Estimates, from a fitted model

For each compound: ML-estimated band gap E_g [electron volts]; ML-estimated polycrystalline bulk modulus [GPa]; ML-estimated melting temperature T_m [K]; ML-estimated elastic modulus [GPa]
CsAlSn0.96Pd0.04O4: 3.9, 55, 1600, 70
Zn0.3Cu0.7Cl: 3.5, 36.0, 690, 33.7
ScV0.99Pt0.01O4: 3.4, 174, 1900, 132
Rb2CaTl2Te5: 0.9, 18.5, 930, 24.4
BaGe0.3Ti0.7O3: 3.3, 132, 1700, 192
monoclinic Li5AlS4 [P2_1/m]: 4.6, 42.0, 1400, 63
PdInSeI2: 1.6, 21.5, 780, 26.2
Ca2CdSeO6: 3.9, 118, 1600, 127
Na2SrTa2O7: 3.8, 114, 1800, 171
SnSe0.75O0.25: 0.9, 32.6, 970, 44.5
Nb6AsSb3O25: 3.6, 108, 1500, 159
AlFeAsS4: 1.5, 33.7, 1100, 50
orthorhombic K2ZnSe1.92S0.08 [Ibam]: 3.2, 24.6, 1100, 28.9
SrHf(BO3)2: 6.3, 110, 1900, 136
Sr2Os2O7: 0.22, 150, 1800, 167
K6Ta2.07Nb1.93S22: 1.9, 19.6, 940, 27.2
SrMn2P0.02As1.98: 1.0, 48.1, 1700, 80
AsPbSe3: 1.2, 34.6, 810, 37.4
Nd0.01Y0.99H1.6O0.7: 2.6, 86, 1500, 142
Li3Ge0.08Sr0.92MnN3: 1.2, 75, 1300, 126
Y3CuSnSe7: 1.6, 56, 1400, 69
Ce15B8N24.96As0.04: 3.6, 146, 2100, 177
Rb2ZrI6: 2.2, 11.6, 940, 15.6
SnK7Br3O4: 3.4, 24.1, 1000, 30.9
Sr2V2ZnS8: 1.5, 39.8, 1200, 49.5
ZnRh4Se7: 0.72, 116, 1400, 117
HfCd2S2Se2: 1.8, 54, 1400, 54
Mg1.63Fe1.37O4: 1.9, 174, 1800, 218
YZn3As2.9Sb0.1: 0.54, 65, 1400, 96
Mg2AgIn0.89Nd0.11S4: 2.7, 57, 1400, 47.4
Ga3BTeO9: 4.1, 122, 1500, 146
monoclinic MgGe0.2Ti1.8P2O10 [P2_1/c]: 3.2, 102, 1400, 163